Learned estimates of DFT results for real and hypothetical materials

Li2Ba3V2O7Br4 (C2/m) / ML-DFT (r2SCAN) / elastic modulus c13: 24 GPa